Machine-learning estimates, not calculations

- Pm-3n Nb3Au(111) on R-3m PtCoO2(0001): ML-predicted r²SCAN+rVV10 ideal work of separation 6.31 J/m^2
- Cu2MgSiSe4 (010) (Pmn2_1)/NaCl (100) (Fm-3m): ML-predicted r²SCAN+rVV10 ideal work of separation 0.22 J/m^2
- VFeSb (110) (F-43m)/Cu3NbSe4 (110) (P-43m): ML-predicted r²SCAN+rVV10 ideal work of separation 1.56 J/m^2
- InGaO3 (10-12) (P6_3/mmc)/SnSe2 (0001) (P-3m1): ML-predicted r²SCAN+rVV10 ideal work of separation 0.38 J/m^2
- Cu2SnTe3 (101) (Imm2)/Cu3PSe4 (010) (Pmn2_1): ML-predicted r²SCAN+rVV10 (remark: this method failed a lab check: work of separation) ideal work of separation 0.59 J/m^2
- HgCdO2 (100) (C2/m)/PbF4 (001) (I4/mmm): ML-predicted r²SCAN+rVV10 ideal work of separation 0.6 J/m^2
- BaMg2Bi2 (10-11) (P-3m1)/Sr2NBr (10-14) (R-3m): ML-predicted r²SCAN+rVV10 ideal work of separation 0.63 J/m^2
- Ti2GaC (10-10) (P6_3/mmc)/BAsO4 (100) (I-4): ML-predicted r²SCAN+rVV10 (remark: this method failed a lab check: work of separation) ideal work of separation 1.57 J/m^2